Estimates, from a fitted model

ML-estimated lattice constant a [Å]:
NdScZr4Cu2 (P-3m1) = 5.00
Na2CoH4ClO4 (P4/nmm) = 7.1
Pt0.84Mo0.16C (Fm-3m) = 4.62
SmCr2Ge2 (I4/mmm) = 4.09
Cs2Zn6O7 (P42nm) = 10.1
TmSi2Ir3 (P6/mmm) = 6.5
Sr0.2Ba1.8FeReO6 (Fm-3m) = 8.0
ScGe2As2 (I4/mmm) = 4.01